Estimates, from a fitted model

# ML-estimated shear modulus [GPa]; ML-estimated average volume per atom [Å^3]; ML-estimated melting point [K]; ML-estimated enthalpy of formation ΔH_f [eV/atom]; ML-estimated highest phonon frequency [cm⁻¹]
MgZr3Co3Cu3: 49.5 15.2 1200 -0.25 300
ZrSb: 54 24 2000 -0.90 230
Ni0.85Mg0.15H2: 40.4 6.4 760 -0.03 1800
ordered TiSi0.5Sn0.5: 64 17.5 1700 -0.60 420
Cu2Ga0.11Ge0.89Se3: 21.9 22 990 -0.32 290
Ca0.81Zn1.19GeO4 (Pnma): 36.0 13.1 1600 -2.31 820
Mn2AlSi2: 89 12.8 1400 -0.32 470
TbYbSb2: 31.6 29 2000 -1.19 160
Ti2AlC0.4N0.6: 122 13.3 2300 -1.04 640
Ti2BS: 110 13.1 2200 -1.25 620
ordered CaGe0.5Si0.5O3: 87 11.2 1700 -3.04 950
SrCaMn(PO4)2: 43.5 12.6 1500 -2.99 1200
Mg2Si0.44Sn0.55Bi0.009Sb0.001: 38.9 24 1200 -0.25 270
SrDy2Ga2O7: 77 12.5 1900 -3.14 740
Ca2NbN3: 53 15.2 1900 -1.35 830
SiC1.017B0.0075Sn0.0075: 183 10.4 2700 -0.33 900
Zr3Si0.52Ge0.48C2: 119 15.0 2700 -1.00 620
ZrCoMo: 55 16.0 1700 -0.22 290
Ga2Ti2O7: 64 11.6 1600 -2.76 900
NdFeSi: 43.6 19.1 1700 -0.59 330
Zr0.45Hf0.55C0.96: 179 12.9 3800 -1.10 580
Zr3Si0.4Ge0.6C2: 117 15.0 2700 -1.00 620
IrAs: 76 15.7 1600 -0.33 270
BaHF3: 16.2 14.8 780 -3.25 1600